Estimates, from a fitted model

For each compound: ML-estimated CTE [10⁻⁶/K]; ML-estimated thermal conductivity [W/(m K)]; ML-estimated Debye temperature θ_D [K]
NiO3V 10.3 5.2 550
Mo0.99W0.01 5.1 157 450
CHfTiZn 8.4 22.7 410
AgEuSb2 17.7 9.3 200
As3Ga 11.3 4.58 280
KDyO2 13.2 5.1 400
LiAlS2 9.0 10.4 420
Nd6O7Sn2Te4 13.6 2.32 250